Mg2Ga3Sb (P42/m), (110) surface | ML-r2SCAN | E_vac − EF 3.93 eV
Zr2Sc10Ti2C8N3 (I4/m), (310) surface | ML-r2SCAN | E_vac − EF 3.30 eV
Cr₂Ni₃In(101̄4) (P3̄m1) | ML-r2SCAN | E_vac − EF 4.39 eV
SrLaCuGe3 (Fmmm), (111) surface | ML-r2SCAN | E_vac − EF 3.41 eV